These notes report only estimates from a machine-learned model of what the named methods would give, not calculations or measurements. Some random noise has been added.

For reference, the estimated r2SCAN interface segregation energy (lowest-energy interface site minus semiconductor bulk site) for phosphorus occupying one Si site at the interface that Si(111) forms with Fe₃Si (remark: an idealized interface) is about -1.0 eV.
Q: What is the estimated r2SCAN best-site segregation energy for the germanium-on-Si substitution at the plane of contact between FeCo₂Si and Si(110) (remark: an idealized interface)? A: about 0.0 eV.
The dopant segregation energy for an interface between Ni₃Sb and Si(001) containing beryllium on a host lattice site (remark: an idealized interface), according to estimated r2SCAN, is -2.0 eV.
As for a single tungsten interstitial at the interface that Ge(001) forms with Al (fcc) (remark: an idealized interface), the segregation energy (minimum dopant energy over interface sites minus its energy within the semiconductor) with estimated r2SCAN comes out at -4.53 eV.
At the estimated r2SCAN level, the segregation energy (minimum dopant energy over interface sites minus its energy within the semiconductor) for the zinc-on-Si substitution at the Si(001) face beneath a layer of TaC (remark: an idealized interface) is -2.1 eV.
The segregation energy (energy change on moving the dopant from inside the semiconductor to its most stable interface site) that estimated r2SCAN assigns to one beryllium atom in place of a host Si atom at the PtGe₂ (CaCl2 type)/Si(110) interface (remark: an idealized interface) is -2.34 eV.
Property: segregation energy (energy change on moving the dopant from inside the semiconductor to its most stable interface site); system: interstitial copper at the interface of EuSi₂ (ThSi2 type) on Si(110) (remark: an idealized interface); estimated r2SCAN value: about -2.0 eV.
With exchange and correlation described by estimated r2SCAN, the minimum segregation energy (interface minus semiconductor interior, at the most favourable site) for amorphous AlN₀.₁₄O₁.₂₉ on Si(001) with a single sulfur interstitial at the interface (remark: an idealized interface; a learned potential made the glass) is -1.87 eV.
In estimated r2SCAN, the bulk-to-interface segregation energy associated with sulfur at an interstitial site at the junction of ZrSi₂ (C49) and Ge(001) (remark: an idealized interface) is about -3.64 eV.
The predicted segregation energy per atom (most stable interface position minus a position inside the semiconductor) for indium substituting for Si at the amorphous Zr₀.₇La₀.₃O₁.₈₅/Si(001) interface (remark: an idealized interface; a learned potential made the glass), using estimated r2SCAN, is -0.1 eV.
In the estimated r2SCAN description of tin substituting for Ge at the interface that Ge(110) forms with Ni₃Ge (remark: an idealized interface), the segregation energy (final minus initial energy as the dopant leaves the semiconductor interior for the best interface site) is -0.4 eV.
In this work, the minimum segregation energy (interface minus semiconductor interior, at the most favourable site) for ruthenium at an interstitial site at the interface of Si(110) with an overlayer of Er₃Si₅ (remark: an idealized interface) at the estimated r2SCAN level is about -2.5 eV.
Here the solute segregation energy (energy with the dopant at its preferred interface site less that with it in the semiconductor) for one oxygen atom in an interstitial position sitting between the LaGe film and the Si(111) surface (remark: an idealized interface) is given by estimated r2SCAN as -1.71 eV.
Our estimated r2SCAN estimate of the segregation energy per atom (most stable interface position minus a position inside the semiconductor) for the B_i defect at the buried interface of Y₃Si₅ (AlB2 type with ordered vacancies)-covered SiGe(001) (remark: an idealized interface) is about -3.2 eV.
